ML estimates for known or invented materials

[ML-r²SCAN] Na4Gd3Ho9NpS23 [P21/m, monoclinic], at 300 K: lattice thermal conductivity = 1.8 W/m-K
[ML-r2SCAN+rVV10] BaYAgTe3 (barium yttrium silver telluride) [R-3m, rhombohedral], at 300 K: lattice thermal conductivity = 1.4 W/m-K
[ML-r²SCAN] AlScN2 (aluminum scandium nitride) [R-3m, rhombohedral], at 300 K: lattice thermal conductivity = 23 W/m-K
[ML-r²SCAN] Cs21K3In4Ga4Sb16 [P21/m, monoclinic], at 300 K: lattice thermal conductivity = 0.4 W/m-K
[ML-r²SCAN] AgAlSiS4 [I-4], at 300 K: lattice thermal conductivity = 2.5 W/m-K
[ML-r2SCAN+rVV10] Sr2PdPb2S6 (strontium palladium lead sulfide) [P-1, triclinic], at 300 K: lattice thermal conductivity = 1.0 W/m-K
[ML-r²SCAN] Be2Cu3O5 (beryllium copper oxide) [Cmmm, orthorhombic], at 300 K: lattice thermal conductivity = 20 W/m-K
[ML-r2SCAN+rVV10] GeOCl2 [C2/m], at 300 K: lattice thermal conductivity = 1.6 W/m-K
[ML-r²SCAN] BaGeTeO6 [P-6c2, hexagonal], at 300 K: lattice thermal conductivity = 10 W/m-K
[ML-r2SCAN+rVV10] CsCuSe3 (cesium copper selenide) [C2/c, monoclinic], at 300 K: lattice thermal conductivity = 0.6 W/m-K
[ML-r²SCAN] Mg6Be4Al5Cu5Te20 [P1, triclinic], at 300 K: lattice thermal conductivity = 6 W/m-K
[ML-r2SCAN+rVV10] CdSn4Te5 (cadmium tin telluride) [I4/m, tetragonal], at 300 K: lattice thermal conductivity = 1.0 W/m-K
[ML-r2SCAN+U] MgCrAl3O7 (magnesium chromium aluminum oxide) [Cmme, orthorhombic], at 300 K: lattice thermal conductivity = 22 W/m-K
[ML-r²SCAN] Ba3NaZn6InTeO14 [Imm2, orthorhombic], at 300 K: lattice thermal conductivity = 1.7 W/m-K
[ML-r²SCAN] HgZnS2 (mercury zinc sulfide) [P21/m, monoclinic], at 300 K: lattice thermal conductivity = 1.3 W/m-K
[ML-r²SCAN] Li2TiF6 (lithium titanium fluoride) [P42/mnm, tetragonal], at 300 K: lattice thermal conductivity = 2.8 W/m-K
[ML-r2SCAN+U] LiMn(CO3)2 [P-1, triclinic], at 300 K: lattice thermal conductivity = 5 W/m-K
[ML-r²SCAN] SrGeMoO6 [P-31m, trigonal], at 300 K: lattice thermal conductivity = 4 W/m-K
[ML-r²SCAN] Lu2Cu2O5 (lutetium copper oxide) [Pc, monoclinic], at 300 K: lattice thermal conductivity = 5 W/m-K
[ML-r²SCAN] Mg2CdZnTe4 (magnesium cadmium zinc telluride) [Cm, monoclinic], at 300 K: lattice thermal conductivity = 5 W/m-K
[ML-r²SCAN] Mg2ZnSeSO [P21, monoclinic], at 300 K: lattice thermal conductivity = 8 W/m-K
[ML-r2SCAN+U] Ba2MnMoO6 [Fm-3m], at 300 K: lattice thermal conductivity = 4 W/m-K
[ML-r²SCAN] CaYAl3O7 (calcium yttrium aluminum oxide) [P21, monoclinic], at 300 K: lattice thermal conductivity = 1.7 W/m-K
[ML-r²SCAN] Sr6AlV2O12 (strontium aluminum vanadium oxide) [C2/m, monoclinic], at 300 K: lattice thermal conductivity = 4 W/m-K